Approximate values from a learned model for possibly hypothetical materials (not simulated directly).

[ML-r²SCAN with HSE06 band edges] MgGa2 contact to diamond (111) (remark: this method failed a lab check): barrier height Φ_Bn = 4.26 eV